compound, space group, case, method, remark, result
C19H16O3, R3m, -, "ML-r2SCAN+rVV10, averaged at 300 K", -, mean hole effective mass mh* 9.9 m_0
Y2Ta2Ir3B4, Fmmm, -, ML-r²SCAN, -, predicted Eg 0.00 eV
Au3In2Se2, "R-3m, no. 166", "neutral vacancy on the In sublattice, In-rich", ML-r²SCAN, -, energy of formation 1.46 eV
C2NTi3, "P-3m1, no. 164", -, ML-r²SCAN, -, electron-phonon resistivity at 300 K 12.8 uOhm cm
AlAs2Ga, "P-4m2, no. 115", (112) surface plane, ML-RPBE, -, adsorption energy of CO calculated with the RPBE functional -0.49 eV
F5NO3OsSeTi, "Pnma, no. 62", -, ML-HSE06, -, predicted Eg 2.29 eV
Ag3PSe4, Pmn21, F on Se's site, ML-DD-RSH-CAM, further charges may be stable, (+1/0) defect level above the top of the valence band 1.36 eV
Ca3V, "Cmcm, no. 63", -, ML-r²SCAN, -, enthalpy of formation 0.18 eV/atom